Predictions of a model fitted to DFT for materials that may not exist

[ML-r²SCAN+rVV10 with HSE06 band edges] Pmmn Cu3Al(001) on F-43m CdTe(100) (remark: this method failed a lab check): n-type Schottky barrier = 0.55 eV
[ML-r²SCAN] Pd9Sn9Cu4Al2 [P212121]: B_0 = 118 GPa
[ML-r²SCAN] InPd2Ca [P63/mmc]: plasma frequency ω_p = 5.79 eV
[ML-r²SCAN] Ru(Ir) alloy at 800 K: free energy change per solute atom on segregation from the bulk to grain boundaries = -0.15 eV
[ML-r²SCAN] Sn6V6Ti(40-41) slab [P-6m2]: electron work function = 4.37 eV
[ML-HSE] titanium tin carbide [P63/mmc]: estimated band gap E_g = 0.00 eV
[ML-r²SCAN+rVV10] film of cubic ZrO2 (111) on tetragonal Ba2Nb5O9 (001) (remark: this method failed a lab check): work of separation = 1.16 J m⁻²
[ML-r²SCAN+rVV10] amorphous Al56Y44 oxide (remark: a learned potential made the glass): ρ = 4.14 g cm⁻³
[ML-HSE06+SOC] In0.6875Ga0.3125P/CdS on GaAs(001) (remark: this method failed a lab check): conduction-band edge of CdS above that of In0.6875Ga0.3125P = -0.53 eV
[ML-r²SCAN] Zn2Ru2CoC [P4/mmm]: shear modulus = 106 GPa
[ML-r²SCAN] amorphous Co29B39Fe11Ge21 (remark: a learned potential made the glass): ρ = 6.96 g cm⁻³
[ML-r²SCAN] amorphous SiO2/HfO2 with an oxide layer of 75% Ti and 25% Rb (remark: a learned potential made the glass; this method failed a lab check; the HfO2 is largely crystalline): threshold voltage shift ΔV_th = -0.692 V
[ML-r²SCAN] KLiBaMgP2 [Pmma]: electronic part of the relative permittivity at the r²SCAN level = 6.28
[ML-r²SCAN+rVV10] Re (0001)/YVO4 (100) interface (remark: this method failed a lab check): work of separation = 1.06 J m⁻²
[ML-r²SCAN] VGa3Nb5(10-12) slab [P63/mcm]: electron work function = 4.10 eV
[ML-r²SCAN+rVV10] AlCu4SbTe4 [P3]: formation energy from the elements = -0.14 eV atom⁻¹